Task: estimate the ML-r2SCAN+rVV10 result for orthorhombic TmAlO3 (remark: 4f levels left out).
Answer: predicted band gap 6.60 eV